Estimates, from a fitted model

Columns: ML-estimated effective electron mass [m0]; ML-estimated thermal conductivity κ [W/(cm K)]; ML-estimated characteristic Debye temperature [K]; ML-estimated band-gap energy [electronvolts]
ClScTe (space group P6_3mc, No. 186) = 1.0, 0.0293, 225, 1.57